ML-HSE06, on the structure from B3LYP gives B4AsP3 (space group Amm2, no. 38) an electronic permittivity in HSE06 of 8.5.
ML-r2SCAN+rVV10 gives Fm-3m SrS(100) on Cm AlGa3N4(010) [wurtzite (11-20)] (remark: this method failed a lab check) a work of separation of 0.78 J/m².
ML-r²SCAN predicts that BaCoO2 (space group Cmcm) has an estimated band gap of 0.75 eV.
ML-r2SCAN+rVV10 gives Rh(111) on Ta-ended TaB2(0001) (aluminium diboride structure) (remark: this method failed a lab check) a work of separation of 6.32 J/m².